These calculated values have been blurred a little, so none is exact.

In this work, the metastable Ec − ε(0/-) for substitutional Ge on the Zr site (Ge_Zr) in monoclinic zirconia at the approximate HSE06 hybrid DFT level is about 0.91 eV.
For Cl on Te's site next to a vacancy of Te in ZnTe (F-43m), approximate HSE06 hybrid DFT gives the metastable Ec − ε(3+/2+) as about 1.2 eV.
The table lists the approximate HSE06 hybrid DFT metastable Ec − ε(-/2-) for the C–vacancy complex (C_As–V_As) in zinc blende gallium arsenide as about 0.3 eV.
If you need the metastable Ec − ε(4+/3+) for C on N's site next to Ga on Al's site in wurtzite AlN (P63mc), approximate HSE06 hybrid DFT gives about 4.82 eV.
Within the approximate HSE06 hybrid DFT approximation, the metastable Ec − ε(0/-) for the C–Na complex (C_Si–Naᵢ) in diamond cubic silicon (Fd-3m) (remark: the host may rearrange around C_Si–Na_i(0); the host may rearrange around C_Si–Na_i(-1)) takes the value about 0.75 eV.
The value we adopt for the approximate HSE06 hybrid DFT metastable Ec − ε(4+/3+) of the N–vacancy complex (N_O–V_Ga) in IGZO (P2/m, chemically ordered alloy) (remark: the host may rearrange around N_O–v_Ga(+4); N_O–v_Ga(+4) may not be converged) is about 1.00 eV.
For the Nb–vacancy complex (Nb_Sn–V_O) in rutile tin dioxide (P4₂/mnm), approximate HSE06 hybrid DFT gives the metastable Ec − ε(3+/2+) as about 0.81 eV.
With the approximate HSE06 hybrid DFT functional, the metastable Ec − ε(4+/3+) for the N–vacancy complex (N_O–V_Al) in sapphire (alumina) (remark: N_O–v_Al can rearrange into a lower defect) works out to 7.02 eV.
Estimated metastable Ec − ε(-/2-) for the In–Y complex (In_Hf–Y_Hf) in baddeleyite-type hafnium oxide (approximate HSE06 hybrid DFT): about 4.87 eV.
